According to ML-r2SCAN, PtAlTaO6 (P42nm) (at 300 K) has a 100 × κ_C/(κ_P + κ_C) of 2.
According to ML-r2SCAN, Li2CdGeSe2S2 (Fmm2) (at 300 K) has a 100 × κ_C/(κ_P + κ_C) of 2.
At the ML-r²SCAN+U level, rhombohedral Zn₇NiO₈ (R3m, rhombohedral) (at 300 K) shows a 100 × κ_C/(κ_P + κ_C) of 2.
According to ML-r2SCAN, monoclinic Ba₃CuPtO₆ (C2/c, monoclinic) (at 300 K) has a 100 × κ_C/(κ_P + κ_C) of 7.
At the ML-r²SCAN+rVV10 level, orthorhombic Hg₃GeO (Pnma, orthorhombic) (at 300 K) shows a 100 × κ_C/(κ_P + κ_C) of 24.
According to ML-r2SCAN, triclinic Tb₂Ce₄Dy₂Te₇O₇ (P1̄, triclinic) (at 300 K) has a 100 × κ_C/(κ_P + κ_C) of 11.
At the ML-r2SCAN level, CaNi2As2 (P-3m1) (at 300 K) shows a 100 × κ_C/(κ_P + κ_C) of 4.
At the ML-r²SCAN+rVV10 level, hexagonal gallium telluride (P6₃/mmc, hexagonal) (at 300 K) shows a 100 × κ_C/(κ_P + κ_C) of 0.